To the reader: each result here is what a machine-learned model estimates the named functional would give, not a calculation or measurement. Some random noise has been added.

Estimated r2SCAN predicts the interfacial segregation energy (energy at the preferred interface site, taking the semiconductor interior as zero) for an interface between amorphous Ti0.8B0.2O1.63N0.18 and SiGe(001) containing the S interstitial (remark: an idealized interface; a learned potential made the glass) to be -2.2 eV.
Density functional theory with estimated r2SCAN puts the bulk-to-interface transfer energy (dopant energy at the best interface site minus that in the semiconductor) for the Ta2Ni/Si(111) heterointerface hosting a substitutional Al atom (remark: an idealized interface) at about -1.33 eV.
Checked the estimated r2SCAN segregation energy (negative when the best interface site is more stable than a site inside the semiconductor) for the Sc interstitial at the plane of contact between amorphous Ta0.6Si0.4O2.3 and Si(001) (remark: an idealized interface; a learned potential made the glass) and got -2.6 eV.
Our estimated r2SCAN estimate of the segregation energy per dopant atom for an interface between Pt5Ga3 and Si(001) containing Al on the Si sublattice (remark: an idealized interface) is -1.29 eV.
Q: What is the estimated r2SCAN bulk-to-interface segregation energy for the H_i defect where Pd3B meets Si(001) (remark: an idealized interface)? A: -0.9 eV.
